Q: What does ML-r2SCAN+rVV10 give for rhombohedral Li₂Ca₂MgSn₂Te₆ (R3m, rhombohedral) (at 300 K)?
A: The lattice thermal conductivity without isotope scattering is 1.38 W/m·K.

Q: What does ML-r2SCAN give for monoclinic Bi₁₁AsF₃₆ (C2, monoclinic) (at 300 K)?
A: The lattice thermal conductivity without isotope scattering is 0.81 W/m·K.

Task: estimate the ML-r2SCAN result for monoclinic Cs₄Cu₃F₁₀ (C2, monoclinic) (at 300 K).
Answer: lattice thermal conductivity without isotope scattering 0.74 W/m·K

Task: estimate the ML-r2SCAN+U result for orthorhombic MnAl₂TeO₈ (Cmmm, orthorhombic) (at 300 K).
Answer: lattice thermal conductivity without isotope scattering 39 W/m·K

Q: What does ML-r2SCAN give for monoclinic NdTaO₄ (C2/c, monoclinic) (at 300 K)?
A: The lattice thermal conductivity without isotope scattering is 4.5 W/m·K.

Q: What does ML-r2SCAN give for triclinic Rb₆SrCa₃Ta₂Se₉O₃ (P1, triclinic) (at 300 K)?
A: The lattice thermal conductivity without isotope scattering is 0.49 W/m·K.

Task: estimate the ML-r2SCAN result for monoclinic Sr₄Ga(CN₂)N₃ (P2₁/c, monoclinic) (temperature: 300).
Answer: r2SCAN-BTE orientationally averaged lattice thermal conductivity at 300 K in the isotopically pure limit 1.43 W/m·K

Task: estimate the ML-r2SCAN result for orthorhombic SrMgTi₂O₆ (Pmc2₁, orthorhombic) (at 300 K).
Answer: lattice thermal conductivity without isotope scattering 3.20 W/m·K

Task: estimate the ML-r2SCAN result for orthorhombic RuBeSi (Fdd2, orthorhombic).
Answer: r2SCAN-BTE orientationally averaged lattice thermal conductivity at 300 K in the isotopically pure limit 26.1 W/m·K

Q: What does ML-r2SCAN+rVV10 give for tetragonal ordered BeTe₀.₈S₀.₂ (I4̄m2, tetragonal) (temperature: 300)?
A: The r2SCAN-BTE orientationally averaged lattice thermal conductivity at 300 K in the isotopically pure limit is 50 W/m·K.

Q: What does ML-r2SCAN give for rhombohedral AlSnTaO₆ (R3̄m, rhombohedral) (at 300 K)?
A: The lattice thermal conductivity without isotope scattering is 15.7 W/m·K.

Task: estimate the ML-r2SCAN result for La3Sc2Al4As9 (Pnma) (at 300 K).
Answer: lattice thermal conductivity without isotope scattering 2.42 W/m·K